Output of a DFT surrogate for real and hypothetical materials.

the thallium calcium oxide Tl$_{4}$CaO$_{3}$ in R$\bar{3}$m was studied in ML-r2SCAN meta-GGA, where its vibrational free energy at 100 K equals 20.7 meV/atom.
the cadmium zinc selenide CdZn$_{2}$Se$_{3}$ in Cc was studied in ML-r2SCAN+rVV10, where its vibrational free energy at 100 K equals 20.4 meV/atom.
Within ML-r2SCAN meta-GGA, LiYSe2 in R-3m is found to have a vibrational free energy at 100 K of 22.6 meV/atom.
TcH$_{3}$C$_{2}$O$_{2}$Cl$_{2}$ in P$\bar{1}$ was studied in ML-r2SCAN+rVV10, where its vibrational free energy at 100 K equals 154.4 meV/atom.
C$_{10}$H$_{18}$N$_{2}$O$_{3}$ in P2$_{1}$ was studied in ML-r2SCAN+rVV10, where its vibrational free energy at 100 K equals 207.0 meV/atom.
ordered Al$_{0.5}$Ga$_{0.5}$P in R3m was studied in ML-r2SCAN+rVV10, where its vibrational free energy at 100 K equals 50.6 meV/atom.
Within ML-r2SCAN meta-GGA, the gadolinium aluminum oxide Gd$_{3}$Al$_{5}$O$_{12}$ in Ia$\bar{3}$d is found to have a vibrational free energy at 100 K of 77.4 meV/atom.
MgTe$_{4}$O$_{8}$ in C2/c was studied in ML-r2SCAN+U, where its vibrational free energy at 100 K equals 58.6 meV/atom.
Within ML-r2SCAN+U, Y$_{2}$CrO$_{4}$Cl in Pbcm is found to have a vibrational free energy at 100 K of 59.3 meV/atom.
Within ML-r2SCAN meta-GGA, the zinc beryllium selenide ZnBeSe$_{2}$ in Pmn2$_{1}$ is found to have a vibrational free energy at 100 K of 39.6 meV/atom.
Sr$_{2}$Ca$_{3}$Te$_{5}$Mo$_{10}$O$_{45}$ in P$\bar{1}$ was studied in ML-r2SCAN meta-GGA, where its vibrational free energy at 100 K equals 66.9 meV/atom.
Within ML-r2SCAN meta-GGA, CaZr(AsO$_{4}$)$_{2}$ in P4/mbm is found to have a vibrational free energy at 100 K of 72.9 meV/atom.
Within ML-r2SCAN+rVV10, CaSb$_{2}$F$_{12}$ in P$\bar{1}$ is found to have a vibrational free energy at 100 K of 52.7 meV/atom.
Within ML-r2SCAN meta-GGA, BaGa$_{2}$Si$_{2}$S$_{8}$ in C2/c is found to have a vibrational free energy at 100 K of 42.3 meV/atom.
CsGeSe3 in P-1 was studied in ML-r2SCAN+rVV10, where its vibrational free energy at 100 K equals 13.8 meV/atom.
Pt$_{2}$O(AsO$_{4}$)$_{2}$ in P$\bar{1}$ was studied in ML-r2SCAN meta-GGA, where its vibrational free energy at 100 K equals 77.1 meV/atom.
Dy$_{3}$WO$_{6}$(BO$_{3}$) in P6$_{3}$ was studied in ML-r2SCAN meta-GGA, where its vibrational free energy at 100 K equals 74.6 meV/atom.
Within ML-r2SCAN meta-GGA, Ca$_{2}$(SeO$_{4}$)Cl$_{2}$ in C2/c is found to have a vibrational free energy at 100 K of 54.6 meV/atom.
NH$_{4}$BAsO$_{4}$F in Cc was studied in ML-r2SCAN+rVV10, where its vibrational free energy at 100 K equals 174.9 meV/atom.
Within ML-r2SCAN meta-GGA, Lu$_{2}$MgTiGa$_{2}$O$_{10}$ in R3 is found to have a vibrational free energy at 100 K of 63.3 meV/atom.
Within ML-r2SCAN meta-GGA, the strontium calcium thorium oxide Sr$_{2}$CaTh$_{3}$O$_{9}$ in C2/c is found to have a vibrational free energy at 100 K of 47.3 meV/atom.
Al$_{2}$V$_{3}$InFeO$_{11}$ in R$\bar{3}$m was studied in ML-r2SCAN+U, where its vibrational free energy at 100 K equals 73.8 meV/atom.
Within ML-r2SCAN meta-GGA, LiBaB3O6 in C2221 is found to have a vibrational free energy at 100 K of 105.5 meV/atom.
intermetallic Y$_{2}$ScCu$_{2}$ in P4/mbm was studied in ML-r2SCAN meta-GGA, where its vibrational free energy at 100 K equals 16.6 meV/atom.